# ML estimates for possibly hypothetical materials (not first-principles results)

We ran ML-r2SCAN with HSE06's shift on Zn20.2In14.7Sn4.6Ta2.5O57.9 glass (remark: a learned potential made the glass; this method failed a lab check) and found that its refractive index (633 nm) is 2.103. When amorphous Sb71Mn29 oxynitride with 47% N is calculated with ML-r2SCAN with HSE06's shift (remark: a learned potential made the glass; this method failed a lab check), the refractive index (633 nm) is 2.346. When amorphous Fe56B36N8 at 2.812 g/cm³ is calculated with ML-r2SCAN with HSE06's shift (remark: a learned potential made the glass; this method failed a lab check), the refractive index (633 nm) is 2.623. We ran ML-r2SCAN with HSE06's shift on Ta3N7 glass (mass density 2.488 g cm⁻³) (remark: a learned potential made the glass; this method failed a lab check) and found that its refractive index (633 nm) is 2.72. When amorphous Mg66Y22Ta12 oxide is calculated with ML-r2SCAN with HSE06's shift (remark: a learned potential made the glass; this method failed a lab check), the refractive index (633 nm) is 1.862. When amorphous Si69N31 oxide is calculated with ML-r2SCAN with HSE06's shift (remark: a learned potential made the glass; this method failed a lab check), the refractive index (633 nm) is 1.582. When amorphous Si43H34N23 at 2.160 g/cm³ is calculated with ML-r2SCAN with HSE06's shift (remark: a learned potential made the glass; this method failed a lab check), the refractive index (633 nm) is 2.554. When Sn25.1Mg12.4O62.5 glass is calculated with ML-r2SCAN with HSE06's shift (remark: a learned potential made the glass; this method failed a lab check), the refractive index (633 nm) is 1.973.